Estimates, from a fitted model

For each compound: ML-estimated band gap energy [eV]; ML-estimated coefficient of thermal conductivity [W/(cm K)]; ML-estimated highest optical phonon frequency [cm⁻¹]
NaNiI₃: 1.67 0.0092 226
BiNiSO: 0.77 0.0402 507
Nd₂Mn₀.₂Co₁.₈S₂O₃: 1.51 0.0243 564
KRhS2: 1.45 0.0453 345
SrLu₂S₄ (No. 62): 3.02 0.0216 322
Ba₀.₈Sm₀.₂I₃: 2.68 0.00322 136
CdTe₀.₁S₀.₉ (No. 186): 2.13 0.0411 303
Li₁.₆Na₀.₄TeWO₆: 4.01 0.0129 955
Zn1.58Co0.42P2S6: 2.44 0.0222 594
Rb₂MnH₉: 3.54 0.0173 1960
AlGaHg₂Se₅: 1.67 0.0072 386
Al0.9In0.1Ga4N5: 3.62 0.230 747
Co₀.₁Ru₀.₉S₁.₉ (No. 205): 1.15 0.126 454
Rb₂ZnGe₃Se₈: 2.27 0.0071 320
LiFe(PSe3)2: 1.32 0.0228 513
Cd2O0.84As0.16: 0.76 0.0156 371